Surrogate-model predictions for real and hypothetical materials (not calculations)

crystal & space group & theory & density [g/cm³] \\
\hline
MoCo14Al & P4/mmm & ML-r2SCAN & 8.8 \\
K2Cr2SnO6 & C2/m & ML-HSE06 & 4.4 \\
monoclinic PuH$_{2}$I$_{6}$ & #15 & ML-r2SCAN+rVV10 & 5.1 \\
monoclinic CrUSe$_{4}$ & #10 & ML-r2SCAN+rVV10 & 6.6 \\
rhombohedral Li$_{2}$SrTh$_{2}$N$_{4}$ & #166 & ML-r2SCAN+rVV10 & 7.6 \\
monoclinic Li$_{4}$Ag$_{3}$Ni$_{3}$Te$_{2}$O$_{16}$ & #8 & ML-r2SCAN & 5.7 \\
tetragonal Ni$_{2}$Pd$_{4}$Ru$_{3}$ & #139 & ML-r2SCAN & 12 \\
orthorhombic BeRhBi$_{2}$ & #63 & ML-r2SCAN & 10 \\
Y2NiRh & Fm-3m & ML-r2SCAN & 7.2 \\
Ba2Zn2SbAsF2 & P4mm & ML-r2SCAN & 5.9 \\
orthorhombic Na$_{18}$Zn$_{5}$Ag$_{12}$Br$_{30}$Cl$_{10}$ & #26 & ML-r2SCAN+rVV10 & 4.2 \\
orthorhombic NbAsO$_{4}$ & #29 & ML-r2SCAN & 4.8 \\